Estimates, from a fitted model

ZrNbSc -> ML-estimated Debye temperature θ_D: 225 kelvins